A machine-learned model estimated all of the following values to approximate the stated functional; they are not calculations or measurements. Some random noise has been added.

Applied to an extra Mn atom between lattice sites at the boundary between Si(001) and a film of Zr5Ge3 (remark: an idealized interface), surrogate r2SCAN gives the best-site segregation energy as about -2.65 eV.
What does surrogate r2SCAN give for the best-site segregation energy (interface minus semiconductor interior) of the Sc_i defect where V3Si meets Ge(001) (remark: an idealized interface)? about -2.44 eV.
Q: What is the surrogate r2SCAN segregation energy (minimum dopant energy over interface sites minus its energy within the semiconductor) for Cr at an interstitial site at the Ir/Si(111) interface (remark: an idealized interface)? A: -1.72 eV.
We report the surrogate r2SCAN minimum segregation energy (interface minus semiconductor interior, at the most favourable site) for the N interstitial where Ta meets Si(110) (remark: an idealized interface) as about -2.3 eV.
For substitutional Al on the Si site at the interface of amorphous Zr0.6Tm0.4O1.54N0.17 on Si(001) (remark: an idealized interface; a learned potential made the glass), the surrogate r2SCAN best-site segregation energy is -0.60 eV.
Q: What is the surrogate r2SCAN interfacial segregation energy (energy at the preferred interface site, taking the semiconductor interior as zero) for an extra O atom between lattice sites at the plane of contact between In (body-centred tetragonal) and Si(111) (remark: an idealized interface)? A: -0.1 eV.
Within the surrogate r2SCAN approximation, the energy of segregation (dopant at the optimal interface site minus dopant in the semiconductor) for the PdIn/Ge(001) heterointerface hosting the B_i defect (remark: an idealized interface) takes the value -2.6 eV.
System: a single Fe interstitial at the interface of Ge(110) with an overlayer of Li (remark: an idealized interface); functional: surrogate r2SCAN; solute segregation energy (energy with the dopant at its preferred interface site less that with it in the semiconductor): -1.3 eV.
Going by surrogate r2SCAN, the segregation energy (best interface site versus semiconductor bulk, negative values favour pile-up) for the Bi_Si substitutional defect at the interface that Si(111) forms with K (bcc) (remark: an idealized interface) should be -2.0 eV.
For a system consisting of Pd at an interstitial site in the interfacial region of Y2C/Si(001) (remark: an idealized interface), the surrogate r2SCAN interface segregation energy (referenced to the dopant inside the semiconductor, negative if the best interface site attracts it) is -2.49 eV.
[surrogate r2SCAN] The energy of segregation (dopant at the optimal interface site minus dopant in the semiconductor) for the Ru interstitial at the boundary between Ge(001) and a film of amorphous Ti0.8Zr0.2O2 (remark: an idealized interface; a learned potential made the glass) is 0.0 eV.
